Machine-learning estimates, not calculations

According to ML-r2SCAN+rVV10, Fm-3m MgO(100) on I-43m Ca4Al6O13(100) has a work of interfacial separation of 0.78 J m-2.

At the ML-r2SCAN+rVV10 level, hexagonal Pt<sub>2</sub>Si<sub>3</sub>(0001) with a trigonal Ti<sub>3</sub>O(0001) overlayer shows a work of interfacial separation of 4.27 J m-2.

According to ML-r2SCAN+rVV10, hexagonal MoSe<sub>2</sub>(0001) with an orthorhombic BiInO<sub>3</sub>(100) overlayer has a work of interfacial separation of 0.4 J m-2.

At the ML-r2SCAN+rVV10 level, Fm-3m Al(111) on Amm2 BaTiO3(100) (remark: this method failed a lab check: work of separation) shows a work of interfacial separation of 1.37 J m-2.